Estimates from a network trained on simulations for real and hypothetical materials (not calculations):

Crystal & Functional & Remark & Electron barrier [eV] \\
\hline
orthorhombic IrSi (101)/rhombohedral RbErO2 (10-14) Schottky contact & ML-r2SCAN+rVV10 with HSE06 band edges & this method failed a lab check; 4f levels left out & 1.91 \\
Fd-3m LiZn(111) on P212121 BaGeO3(001) & ML-r2SCAN+rVV10 with HSE06 band edges & this method failed a lab check & 0.55 \\
tetragonal TiAl3 (101)/hexagonal CuScO2 (10-10) Schottky contact & ML-r2SCAN+rVV10 with HSE06 band edges & this method failed a lab check & 1.46 \\
cubic BaMoO3 (100)/monoclinic Li3TaO4 (010) Schottky contact & ML-r2SCAN+rVV10 with HSE06 band edges & this method failed a lab check & 1.91 \\
Pm-3m AuZn(110) on P-4m2 Si3Ge(112) [diamond structure (110)] & ML-r2SCAN+rVV10 with HSE06 band edges & this method failed a lab check & 0.46 \\
cubic LaBi (100)/tetragonal AgGaS2 (101) Schottky contact & ML-r2SCAN+rVV10 with HSE06 band edges & this method failed a lab check & 0.70 \\
Pm-3m SrHg(100) on P21/c ZrO2(110) & ML-r2SCAN+rVV10 with HSE06 band edges & this method failed a lab check & 0.71 \\
cubic V3Sb (100)/hexagonal AgCoO2 (0001) Schottky contact & ML-r2SCAN+rVV10 with HSE06 band edges & this method failed a lab check & 1.15 \\
TaN (10-11) [P-62m]/tetragonal SnO2 (101) Schottky contact, fit 2 & ML-r2SCAN+rVV10 with HSE06 band edges & this method failed a lab check & -0.23 \\
tetragonal In (001)/tetragonal ZnGa2Se4 (100) Schottky contact, fit 2 & ML-r2SCAN+rVV10 with HSE06 band edges & this method failed a lab check & 0.93 \\
tetragonal Ir3Si (001)/cubic Mg3NF3 (100) Schottky contact & ML-r2SCAN+rVV10 with HSE06 band edges & this method failed a lab check & 2.81 \\
R-3m B13C2(01-12) on R-3m BaNiF6(11-20) & ML-r2SCAN+rVV10 with HSE06 band edges & this method failed a lab check & 0.56 \\
tetragonal Sn (100)/tetragonal AlInAs2 (001) [zincblende (100)] Schottky contact & ML-r2SCAN+rVV10 with HSE06 band edges & this method failed a lab check & 0.73 \\
monoclinic TaAs2 (100)/tetragonal Cu2HgGeS4 (110) Schottky contact & ML-r2SCAN+rVV10 with HSE06 band edges & this method failed a lab check & 0.33 \\
Cmcm NbB(010) on C2/c CaAl4O7(100) & ML-r2SCAN+rVV10 with HSE06 band edges & this method failed a lab check & 1.03 \\
TaN (10-10) [P-62m]/orthorhombic PtO2 (110) Schottky contact & ML-r2SCAN+rVV10 with HSE06 band edges & this method failed a lab check & 0.88 \\